These notes report only estimates from a machine-learned model of what the named methods would give, not calculations or measurements. Some random noise has been added.

The entry for the 1NN complex of substitutional Ni on the Ge site with the Cu interstitial in SiGe (F-43m) (remark: all defects neutral) records the estimated HSE06 defect-defect binding energy as 1.7 eV.
Question: For the nearest-neighbour pair of interstitial Ru and Cr at an interstitial site in BN (P63/mmc), what is the association energy (energy released on pairing, with all species neutral) in estimated HSE06? Answer: 1.7 eV.
With estimated HSE06, the capture energy (drop in energy on adding one neutral interstitial to the neutral cluster) for F at an interstitial site bound to the B4V complex in Si (Fd-3m) is 3.0 eV.
System: In(101) deposited over 6.3e14 atoms/cm² of S on rock salt-type ZrC(001) (remark: not checked against measurements); functional: estimated r2SCAN; relaxed work of adhesion: 0.23 J/m2.
The estimated HSE06 value of the complex binding energy (sum of the two neutral formation energies minus that of the neutral pair) for a defect pair in zinc-blende ZnS with a single Te atom replacing S next to Y occupying one Zn site is 0.6 eV.
With estimated r2SCAN, the bulk-to-interface transfer energy (dopant energy at the best interface site minus that in the semiconductor) for one Nb atom in an interstitial position at the interface that Ge(110) forms with ScSi (remark: an idealized interface) is -3.79 eV.
The estimated r2SCAN number for the work of separation (relaxed separated slabs minus the joined interface, per unit area, with the impurity on its preferred side) of the Ag(111)-on-SnO2(100) (rutile structure) interface carrying 11.9 B atoms per square nanometre (remark: not checked against measurements) is 1.0 J/m2.
[estimated r2SCAN+rVV10] The work of separation for Tl(0001) on W2C(101) (ζ-Fe2N structure) with an amount of B equivalent to 1/2 ML between them (remark: this method has passed no lab check, and failed one on pairs that react) is 1.5 J/m².
The entry for a single Br atom replacing Si paired with the Ag_i defect at nearest-neighbour distance in SiGe records the estimated HSE06 neutral-pair binding energy as about 1.4 eV.
The entry for In(101) on FeB-type TiSi(001) with 6.8e14 H atoms per square centimetre where the two meet (remark: not checked against measurements) records the estimated r2SCAN separation energy per unit area (after relaxation, impurity kept on the side that minimizes the energy) as about 0.94 J/m2.
Estimated r2SCAN bulk-to-interface segregation energy for a single Nb interstitial at the plane of contact between Hf2Ga3 and Ge(111) (remark: an idealized interface): -3.60 eV.
Applied to an overlayer of Ru(0001) on V-ended aluminium diboride-type VB2(0001) with 3.7 Ti atoms per square nanometre at the buried interface (remark: this method has passed no lab check, and failed one on pairs that react), estimated r2SCAN+rVV10 gives the relaxed work of separation (cost per unit area of detaching the film, with the impurity on the more favourable face) as 4.8 J/m².
We report the estimated r2SCAN interface segregation energy (referenced to the dopant inside the semiconductor, negative if the best interface site attracts it) for an interstitial Au atom in the interfacial region of Ti3Cu4/Si(110) (remark: an idealized interface) as -3.2 eV.
